Machine-learning estimates, not calculations

{"formula": "4H-SiC", "case": "P on C's site next to a vacancy of Si", "xc": "ML-HSE06", "remark": "shallow levels aren't counted", "-2/-3 level relative to the VBM [eV]": 2.78}
{"formula": "polar orthorhombic HfO2", "case": "one Cr atom in an interstitial position adjacent to an interstitial N atom", "xc": "ML-predicted HSE06", "remark": "shallow levels aren't counted", "ε(-2/-3) above the valence band maximum [eV]": 5.45}
{"formula": "ZrN", "case": "Zr-site Li with an adjacent Zr vacancy, rock-salt", "xc": "ML-predicted r2SCAN", "migration enthalpy [eV]": 3.15}
{"formula": "monoclinic Ga2O3", "case": "Zn substituting for Ga beside Mo substituting for Ga", "xc": "ML-HSE06", "defect-pair binding energy for Mo_Ga(+1) + Zn_Ga(-1) → Mo_Ga–Zn_Ga(0) [eV]": 0.51}
{"formula": "LiTaO3", "case": "Ca interstitial carrying total charge +2, rhombohedral", "xc": "ML-estimated HSE06", "hopping barrier for long-range diffusion [eV]": 1.73}
{"formula": "HfZrO4", "sg": "Pc", "case": "one Cu atom in an interstitial position next to W on the Hf sublattice, an ordered alloy", "xc": "ML-estimated HSE06", "reaction energy gain for W_Hf(-4) + Cu_i(-1) → W_Hf–Cu_i(-5) [eV]": 0.72}
{"formula": "zircon (ZrSiO4)", "case": "first-neighbour pair formed by N occupying one O site and one Zn atom in place of a host Si atom", "xc": "ML-predicted HSE06", "binding energy in the neutral charge state [eV]": 2.47}
{"formula": "zinc-blende GaAs", "sg": "F-43m", "case": "nearest-neighbor pair of substitutional Na on the Ga sublattice and Ga replacing an As atom", "xc": "ML-HSE06", "remark": "shallow levels aren't counted", "thermodynamic charge transition level (0/-1) from the valence band [eV]": 0.48}